Surrogate-model predictions

zincblende gallium arsenide, pair made of Ca on the Ga site and Cd on the Ga site
functional: ML-predicted DFT-HSE06
binding energy (positive if bound) for Ca_Ga^- + Cd_Ga^- ⇌ (Ca_Ga–Cd_Ga)^2-: -0.35 eV

α-gallium nitride, pair made of As on the N site and an interstitial Cu atom
functional: surrogate DFT-HSE06
remark: shallow levels aren't counted
E(+/−) - E_VBM: 3.04 eV

fluorite-type cobalt disilicide (space group Fm-3m), Si-vacancy-assisted migration of Si-site W
functional: ML-predicted DFT-r2SCAN
migration barrier: 2.23 eV

bixbyite indium oxide (space group Ia-3), migration of the Ta interstitial, charge state +2
functional: estimated DFT-r2SCAN
migration barrier: 1.74 eV

4H-silicon carbide (space group P63mc), pair made of Ag on the Si site and K on the C site
functional: ML-predicted DFT-HSE06
binding energy (positive if bound) for Ag_Si^2- + K_C^- ⇌ (Ag_Si–K_C)^3-: 1.33 eV

zincblende Si0.5Ge0.5, pair made of As on the Ge site and an interstitial Li atom, modeled as an ordered alloy
functional: ML-DFT-HSE06
binding energy (positive if bound) for neutral pair from neutral constituents: 0.16 eV

monoclinic HfO2 (space group P21/c), As on O's site next to In on Hf's site
functional: ML-DFT-HSE06
binding energy (positive if bound) for As_O^3+ + In_Hf^- ⇌ (As_O–In_Hf)^2+: 1.43 eV

TaN (space group P-6m2), Au migration by the vacancy mechanism, WC-type, on N's site, paired with a vacancy of N
functional: ML-DFT-r2SCAN
migration barrier: 4.44 eV